Machine-learning estimates, not calculations

{"compound": "monoclinic ZrO2", "system": "In on Zr's site next to interstitial Be", "method": "ML-estimated HSE06", "binding energy (Fermi level at the conduction band's bottom) [eV]": 0.07}